Approximate values from a learned model for possibly hypothetical materials (not simulated directly).

Task: estimate the ML-r²SCAN result for Sm2TiO5 [Pnma].
Answer: hole polaron mass 8.5 m_e